Machine-learning estimates, not calculations

Task: estimate the surrogate HSE06 result for migration of interstitial B in Cu2O (space group Pn-3m) (cuprite, charge +1).
Answer: migration barrier 1.03 eV

Task: estimate the surrogate r2SCAN result for C in interstitial configuration carrying total charge +2 in SnO2 (space group P42/mnm) (rutile).
Answer: hopping barrier for long-range diffusion 1.25 eV

Task: estimate the surrogate HSE06 result for tantalum migration by the interstitial mechanism in SiC (space group P63mc) (4H, charge +2).
Answer: rate-limiting migration barrier 2.33 eV

Q: What does ML-estimated r2SCAN give for diffusing Co interstitials carrying total charge +3 in GaSb (zinc-blende)?
A: The activation energy for migration is 0.85 eV.

Task: estimate the ML-estimated r2SCAN result for Ge-site Ni with an adjacent Ge vacancy with charge 0 in Ge (space group Fd-3m) (diamond-cubic).
Answer: migration barrier 0.91 eV

Q: What does ML-r2SCAN give for La_Ga + V_Ga complex, q = -3 in β-Ga2O3?
A: The diffusion barrier is 2.31 eV.

Q: What does ML-estimated HSE06 give for Co migration by the interstitial mechanism in ZnSe (space group F-43m) (zinc-blende, charge -1)?
A: The kinetic barrier to long-range diffusion is 0.68 eV.

Task: estimate the estimated r2SCAN result for mobile interstitial Co carrying total charge +1 in ZnO (space group P63mc) (wurtzite).
Answer: migration barrier 0.74 eV

Task: estimate the ML-estimated HSE06 result for the 0 state of vacancy-assisted Se on N sites (with V_N) in GaN (space group P63mc) (wurtzite).
Answer: migration barrier 4.55 eV

Task: estimate the ML-r2SCAN result for interstitial Sr atoms in the +2 charge state in InP (zinc-blende).
Answer: long-range migration barrier 1.38 eV

Q: What does surrogate HSE06 give for mobile interstitial Ti [+4] in YOF (space group R-3m) (rhombohedral)?
A: The migration energy is 2.16 eV.

Task: estimate the ML-estimated r2SCAN result for Cr_i in the +2 charge state in GeO2 (rutile).
Answer: kinetic barrier to long-range diffusion 1.14 eV